| compound | theory | shortest film–substrate distance [angstrom] |
|---|---|---|
| KF(100)/ScPdSb(110) junction | ML-r2SCAN+rVV10 | 2.11 |
| I-42m Cu2CdSnS4(001) on I4/mmm SrO2(001) | ML-r2SCAN+rVV10 | 2.13 |
| I-42d AgInTe2(110) on C2/m Al2O3(100) | ML-r2SCAN+rVV10 | 2.94 |
| Nb3Au(100)/Sr2Ge(001) junction | ML-r2SCAN+rVV10 | 2.67 |